{"formula": "Bi4SnIn15", "sg": "P4/mmm", "xc": "ML-r²SCAN+rVV10", "plasma frequency [eV]": 6.9}
{"formula": "Pd2Ag4Ca8Ba3", "sg": "I4/mmm", "xc": "ML-r2SCAN meta-GGA", "plasma frequency [eV]": 2.4}